Neural-network predictions for real and hypothetical materials (not simulated directly).

* Fm-3m ScS(100)/P42/mnm GeO2(100) interface, coincidence cell 2: ML-r2SCAN+rVV10 with HSE06 band edges (remark: this method failed a lab check) Schottky barrier height for electrons -0.19 eV
* Pnma Ru2Si(001)/I4/mmm Tb2O2Te(101) interface: ML-r2SCAN+rVV10 with HSE06 band edges (remark: this method failed a lab check; 4f levels left out) Schottky barrier height for electrons 0.86 eV
* Pm-3m TbHg(110)/P3121 Se(10-10) interface: ML-r2SCAN+rVV10 with HSE06 band edges (remark: this method failed a lab check; 4f levels left out) Schottky barrier height for electrons 0.98 eV
* Fm-3m ScSe(100)/P63/mmc InSe(0001) interface: ML-r2SCAN+rVV10 with HSE06 band edges (remark: this method failed a lab check) Schottky barrier height for electrons -0.16 eV
* P-3m1 Ti2O(0001)/P-3m1 BaMg2As2(0001) interface: ML-r2SCAN+rVV10 with HSE06 band edges (remark: this method failed a lab check) Schottky barrier height for electrons 0.10 eV
* Fd-3m LaRu2(111) on Cmcm Sr2Ta2O7(010): ML-r2SCAN+rVV10 with HSE06 band edges (remark: this method failed a lab check) Schottky barrier height for electrons -0.03 eV
* Pm-3m LaCd(100)/Imma Zn2SnO4(101) [spinel (111)] interface: ML-r2SCAN+rVV10 with HSE06 band edges (remark: this method failed a lab check) Schottky barrier height for electrons -0.45 eV
* P63/mcm Ta5N6(0001) on I-42d CuBSe2(110): ML-r2SCAN+rVV10 with HSE06 band edges (remark: this method failed a lab check) Schottky barrier height for electrons 1.35 eV
* P63/mmc Dy(10-10)/F-43m TiPtGe(110) interface: ML-r2SCAN+rVV10 with HSE06 band edges (remark: this method failed a lab check; 4f levels left out) Schottky barrier height for electrons 0.88 eV
* Cmcm Zr3AlN(001)/F-43m ScNiBi(100) interface: ML-r2SCAN+rVV10 with HSE06 band edges (remark: this method failed a lab check) Schottky barrier height for electrons 0.20 eV
* Pbcn W2C(111)/Fm-3m Mg2Ge(111) interface: ML-r2SCAN+rVV10 with HSE06 band edges (remark: this method failed a lab check) Schottky barrier height for electrons 0.02 eV
* Fm-3m ScSb(100)/P4mm BaTiO3(210) interface: ML-r2SCAN+rVV10 with HSE06 band edges (remark: this method failed a lab check) Schottky barrier height for electrons 0.12 eV
* Fm-3m Fe3Si(100) on Fd-3m Y2Ti2O7(110): ML-r2SCAN+rVV10 with HSE06 band edges (remark: this method failed a lab check) Schottky barrier height for electrons 0.68 eV
* Im-3m W(110)/Pmc21 AlGaN2(100) [wurtzite (11-20)] interface: ML-r2SCAN+rVV10 with HSE06 band edges (remark: this method failed a lab check) Schottky barrier height for electrons 1.64 eV
* P4/mmm FePt(100) on Ibam SiS2(110): ML-r2SCAN+rVV10 with HSE06 band edges (remark: this method failed a lab check) Schottky barrier height for electrons 1.55 eV
* P63/mmc C(0001)/C2/c BiVO4(010) interface: ML-r2SCAN+rVV10 with HSE06 band edges (remark: this method failed a lab check) Schottky barrier height for electrons 0.24 eV
* P63/mmc Sm(0001)/R-3m Bi2Te2Se(0001) interface: ML-r2SCAN+rVV10 with HSE06 band edges (remark: this method failed a lab check; 4f levels left out) Schottky barrier height for electrons -0.65 eV
* I4/mmm ZrAl3(001)/P42/mnm MnO2(100) interface: ML-r2SCAN+rVV10 with HSE06 band edges (remark: this method failed a lab check) Schottky barrier height for electrons 0.15 eV
* Pm-3m LaCd(110) on P21/c La2Si2O7(001): ML-r2SCAN+rVV10 with HSE06 band edges (remark: this method failed a lab check) Schottky barrier height for electrons 2.04 eV
* P-6m2 MoC(11-20)/C2/c Y2SiO5(10-1) interface: ML-r2SCAN+rVV10 with HSE06 band edges (remark: this method failed a lab check) Schottky barrier height for electrons 2.15 eV
* Pnnm CrB4(101) on P63mc AlN(0001)B, fit 2: ML-r2SCAN+rVV10 with HSE06 band edges (remark: this method failed a lab check) Schottky barrier height for electrons 2.25 eV
* Fm-3m Cu(110)/Pca21 ZrO2(100) interface: ML-r2SCAN+rVV10 with HSE06 band edges (remark: this method failed a lab check) Schottky barrier height for electrons 1.19 eV
* P21/m ZrTe3(001) on R-3m RbTmS2(0001): ML-r2SCAN+rVV10 with HSE06 band edges (remark: this method failed a lab check; 4f levels left out) Schottky barrier height for electrons 3.00 eV
* P-3m1 Ag2F(10-10)/P63cm YInO3(10-10) interface: ML-r2SCAN+rVV10 with HSE06 band edges (remark: this method failed a lab check) Schottky barrier height for electrons 1.40 eV